Estimates, from a fitted model

# ML-estimated thermal conductivity [W m⁻¹ K⁻¹]; ML-estimated Debye characteristic temperature [kelvin]; ML-estimated incompressibility [gigapascals]; ML-estimated enthalpy of formation [eV/atom]
Y3SmO6 | 5.5 450 146 -3.90
rubidium tin vanadium oxide RbSn2V3O12 | 3.3 370 54 -2.23
HfS1.01Se0.99 | 6.0 210 37.4 -1.63
Cs2F4Pb | 0.69 160 21.1 -2.66
Cu3NbS1.12Se2.88 | 2.6 260 40.4 -0.62
Sr4Br6S (space group P63mc) | 0.77 190 29.7 -2.44
barium lanthanum scandium oxide Ba0.85LaSc0.15O3 | 1.6 350 103 -3.37
Fe1.023Sb0.9Bi0.1 | 3.5 310 90 -0.06
Mg3Ge1.6Si0.4Te6 | 1.0 180 30.0 -0.61
Eu-Au-Pd compound EuAuPd | 26 180 82 -0.76
Pb0.94Ca0.06S | 1.4 200 53 -0.59
Mn3Ge2Te6 | 1.6 160 28.3 -0.34
indium neodymium oxide In2Nd4O9 | 4.4 380 140 -3.11
Hf3Se4Cl (space group P-1, no. 2) | 1.8 220 54 -1.53
Ca-Sm-Bi compound Ca2.79Sm1.21Bi3 | 1.3 190 42.4 -1.04
beryllium chromium cobalt oxide BeCr0.01Co1.99O4 | 14 670 240 -1.83
lithium rhenium silver oxide Li3Re2Ag10O | 21 240 102 -0.07
zirconium sodium sulfide ZrNa2S3 | 2.0 320 40.6 -1.70
gadolinium rhodium oxide GdRhO3 | 4.8 410 191 -2.45
TiSeO | 4.2 300 51 -2.18
Li0.55Ag0.3Tl0.1InTe2 | 0.9 170 28.9 -0.53
mercury zinc telluride Hg0.3Zn0.7Te | 1.5 190 46.8 -0.45
Ti1.007S1.8Se0.2 (space group P-3m1, no. 164) | 3.2 320 47.6 -1.42
strontium selenide SrSe3 (space group P-42_1m, no. 113) | 1.2 220 37.4 -1.15